# Values estimated by a neural network for real and hypothetical materials (not calculations)

compound; space group; case; method; remark; result
Zr4Al15Co5Mo16; P4/mmm; -; ML-r2SCAN; -; ΔE_f with SOC -0.28 eV/atom
Ba3Zr2Mn4In21Sb15; R-3; -; ML-r2SCAN; -; ρλ product along the least favorable axis 112 ×10⁻¹⁶ Ω m²
Cs3BAsP; P-1; -; ML-DD-r²SCANH with spin-orbit coupling; -; E_g^dir − E_g (DD-r2SCANH) 0.140 eV
potassium selenocyanate (KSeCN); P2_1/c; -; ML-r²SCAN with spin–orbit coupling; -; spin-splitting coefficient α for conduction electrons 0.0000 eV Å
In7IrTaO8; F-43m; -; ML-r2SCAN; -; specific isochoric heat capacity c_v at T = 298 K 0.272 J/(g K)
N22H42; R-3c; -; ML-r²SCAN+rVV10; -; predicted minimum direct energy gap 3.68 eV
GdLu7C4Br8; Pm-3m; -; ML-r²SCAN+rVV10 shifted to the HSE06 gap; -; predicted E_onset − E_g 0.210 eV
Mg2Pd5Si; P-6m2; -; ML-r2SCAN; -; interband contribution to ε_2 at 0.75 eV 47.3
Sm2NiMnO6; P21/c; (10-1) surface; ML-r²SCAN+U; 4f levels left out; predicted surface bandgap E_g 1.34 eV
dibarium silicide (Ba2Si); Fm-3m; (331) surface; ML-r2SCAN; -; predicted surface bandgap E_g 0.09 eV
Sr2ScIr3Sb4; P-1; -; ML-r2SCAN; -; V/N 23.6 Å³/atom
MgP2; Pnnm; -; ML-r2SCAN; -; frequency of the strongest IR mode 277 1/cm
C14H14Cu2I2N4; P-1; -; ML-r²SCAN+rVV10; -; vibrational Helmholtz energy A_vib at 298 K 180 meV atom⁻¹
Si0.54B0.26Ge0.13Ba0.07Ox glass; -; -; ML-r²SCAN with HSE06's shift; "a learned potential made the glass; this method failed a lab check"; real part of the refractive index at 633 nm 1.511
Ca8SrPt2; C2/m; -; ML-r2SCAN; -; α_s (opaque sample) 33.7 %
Ti2Pt3Mn; R-3m; -; ML-r2SCAN; -; V/N 15.5 Å³/atom